Provenance: each value below was estimated by a machine-learned model emulating the named method, and none was calculated or measured. Some random noise has been added.

For the defect binding energy (pair and separate parts all uncharged, positive means bound) for SiGe with As on the Si sublattice sitting right next to the Nb_Ge substitutional defect, the ML-predicted HSE06 value is about 1.3 eV.
For reference, the ML-predicted HSE06 binding energy for the Co_Si substitutional defect adjacent to Ru on the Si sublattice in SiGe, ordered as zinc blende (the real alloy is random) (remark: all defects neutral) is 0.37 eV.
As for substitutional C on the Ge site and substitutional Zr on the Ge site in adjacent positions in the SiGe, ordered as zinc blende (the real alloy is random) lattice, the neutral-pair binding energy (positive when the pair is more stable than its separate neutral parts) with ML-predicted HSE06 comes out at 0.7 eV.
According to ML-predicted HSE06, the interstitial binding energy (relative to the existing neutral cluster and a distant neutral interstitial, positive if bound) for a vacant site bordered by two Sn in substitutional positions in Si after capturing an extra F atom between lattice sites equals about 2.5 eV.
Based on ML-predicted HSE06, the pairing energy (isolated neutral defects minus neutral pair, positive if bound) for substitutional Ta on the Ge site directly beside Zn on the Ge sublattice in SiGe (F-43m) is estimated at 0.9 eV.
Next is the Ag interstitial paired with one Ru atom in an interstitial position at nearest-neighbour distance in Ge (Fd-3m), where ML-predicted HSE06 puts the pair binding energy (neutral charge states, negative if unbound) at 0.96 eV.
